{"formula": "TcRu3(111) slab", "sg": "Pm-3m", "xc": "ML-RPBE", "adsorption energy of CH3 by RPBE [eV]": 0.56}
{"formula": "Sn3O4", "sg": "P21/c", "case": "Pd on O's site", "xc": "ML-hybrid DFT (HSE06)", "remark": "further charges may be stable", "transition level above valence band (0/-1) [eV]": 1.46}
{"formula": "CdTe(001)/ScPd interface", "xc": "ML-r2SCAN with HSE06 band edges", "remark": "this method failed a lab check", "electron barrier [eV]": 0.21}
{"formula": "Ca(111) deposited on matlockite-type LaOBr(001)", "xc": "ML-r2SCAN+rVV10", "remark": "this method failed a lab check", "work of separation [J/m²]": 0.32}
{"formula": "monolayer h-BN on VSe2", "xc": "ML-r2SCAN+rVV10 with HSE06 band edges", "remark": "this method failed a lab check", "electron barrier [eV]": 3.90}
{"formula": "GaAs(100)/Sn interface", "xc": "ML-DFT (r2SCAN)", "interface energy [J/m²]": 0.44}
{"formula": "Ta host with Bi solute at T = 600 K", "xc": "ML-DFT (r2SCAN)", "free energy of segregation to grain boundaries [eV]": -0.74}
{"formula": "orthorhombic KO(010) with a tetragonal PtS(110) overlayer", "xc": "ML-r2SCAN+rVV10 with HSE06 band edges", "valence offset (film less substrate) [eV]": 0.36}
{"formula": "NaC8O4F4·4H2O", "sg": "P-1", "xc": "ML-r2SCAN and r2SCAN+rVV10", "electronic permittivity": 2.41}
{"formula": "junction between MgTe and Cd0.25Mg0.75Te, pseudomorphic on MgSe0.1875Te0.8125(110)", "xc": "ML-HSE06+SOC", "remark": "this method failed a lab check", "electron barrier from the first layer into the second [eV]": -0.30}
{"formula": "a-La0.86Si0.11Hf0.03O1.57", "xc": "ML-r2SCAN with HSE06's shift", "remark": "a learned potential made the glass; this method failed a lab check", "estimated Tauc gap [eV]": 5.12}
{"formula": "Sr2AlTe", "sg": "Cmcm", "case": "neutral Te vacancy, Te-rich", "xc": "ML-r2SCAN+rVV10", "formation energy [eV]": 4.30}
{"formula": "Sc6Ag2As4Se3S", "sg": "P422", "xc": "ML-r2SCAN+rVV10", "mean lattice thermal conductivity with one isotope of each element at 300 K by the Boltzmann equation in r2SCAN [W/(m K)]": 2.24}
{"formula": "Rb6PuO6", "sg": "R-3", "xc": "ML-hybrid DFT (HSE06)", "estimated band gap [eV]": 2.63}
{"formula": "CsHf2Te3", "sg": "P63/mmc", "xc": "ML-DFT (r2SCAN)", "shear modulus [GPa]": 23.3}
{"formula": "NiIn3", "sg": "Pnma", "xc": "ML-DFT (r2SCAN)", "phonon-limited resistivity at 300 K [μΩ cm]": 16.4}